Predictions of a model fitted to DFT for materials that may not exist

Calculations on tetragonal CeCdSbPd₅Se₂ (space group P4/mmm) with ML-r²SCAN yield an imaginary dielectric function ε2 (interband only) at 1 eV of 23.8.